Neural-network predictions for known or invented materials

crystal & method & remark & result \\
\hline
In0.1875Al0.75Ga0.0625As/AlAs0.875P0.125 heterojunction, strained to AlAs0.8125Sb0.1875 (001) & ML-HSE06+SOC & this method failed a lab check & valence band offset of the first layer with respect to the second layer 0.12 eV \\
Pnma Sr2Ge(001) on P21/c TaON(111) & ML-r2SCAN+rVV10 with HSE06 band edges & - & valence band offset of the film with respect to the substrate 2.69 eV \\